Estimates for ideal, clean interfaces

## Pm-3m LaB6(111) on Pnma SrCaSi(101)
estimated r²SCAN+rVV10 results
remark: this method failed a lab check: work of separation
work of separation per unit area: 1.3 J/m2

## tetragonal AgAlSe2(101) on top of cubic PbSe(110)
estimated r²SCAN+rVV10 results
work of separation per unit area: 0.7 J/m2